Estimates for ideal, clean interfaces

We ran surrogate r2SCAN+rVV10 on Pm-3m BaMoO3(110) on P4mm BaTiO3(100) (remark: this method failed a lab check: work of separation) and found that its work of separation is 1.6 J m⁻². We ran surrogate r2SCAN+rVV10 on Fm-3m La(111) on F-43m YNiBi(110) (remark: this method failed a lab check: work of separation) and found that its work of separation is 2 J m⁻².